Estimates, from a fitted model

# ML-estimated lattice parameter a [Å]; ML-estimated modulus of rigidity [GPa]; ML-estimated thermal conductivity [W/(m K)]; ML-estimated Debye temperature [K]; ML-estimated formation energy [eV/atom]
F-43m La4AlCd | 10.09 17.6 2.05 166 -0.28
Fm3̄m LaSr₂SbO₆ | 6.66 59 2.05 415 -2.96
R3̄m CdGaCo₃SnTe | 5.082 44.6 8.3 264 -0.19
P4/nmm Eu(GaRh)2 | 4.580 37.2 19.5 232 -0.78
R-3c Ca3LiRuO6 | 9.00 62 2.79 486 -2.56
R3̄m Ce₂Si₄PtAl₆ | 4.183 49.2 17.7 378 -0.61
P6₂22 SSi₂ | 5.044 34.0 12.2 435 -0.34
P6₃/mmc Gd₂RhSi₃ | 6.74 66 8.7 357 -0.95
P6₃ Dy₃ErFeSe₇ | 10.29 29.9 0.83 228 -1.75
R3̄m V₆Zn₇ | 4.846 59 25.9 391 -0.09
R-3c S6IrCl3 | 14.11 9.6 2.18 184 -0.33
I4/mmm Pr0.95Ho0.05Fe2Ge2 | 4.016 48.6 6.5 328 -0.51
Im3̄ YCo₄P₁₂ | 8.10 112 9.2 628 -0.58
P6̄2m YbYAl | 8.03 26.7 5.5 227 -0.35
I4/mmm YB₂Pt₂N | 3.885 91 13.4 350 -0.85
Pm3̄m GdAl | 4.334 37.8 11.6 283 -0.47
P4/ncc Li₅Sn₃ | 5.678 20.3 18.3 286 -0.37
Fm3̄m CsTl₀.₉Br₀.₂₄Cl₂.₇₆ | 10.48 6.9 0.384 129 -1.49
P4/mmm Ga₃Fe₂Co | 3.345 69 14.2 393 -0.22
I4/mmm YbCo2P2 | 3.836 84 19.2 386 -0.97
Fm3̄m In₆₅Ag₂₃Au₁₂ | 7.91 15.8 56 156 -0.13
Fd3̄m HgBi₂Se₄ | 9.56 15.5 0.57 147 -0.31
Fm3̄m TiN₀.₉₁₂O₀.₀₄₈ | 4.584 186 46.6 832 -1.81
P4₂/nmc Na₆NiO₄ | 6.76 25.3 3.21 412 -1.47